These calculated values have been blurred a little, so none is exact

Task: estimate the approximate HSE06 result for a silicon dopant on an aluminum site complexed with a zirconium dopant on an aluminum site (SiAl–ZrAl) in sapphire (aluminium oxide).
Answer: ε(0/+2) − E<sub>v</sub> 5.56 eV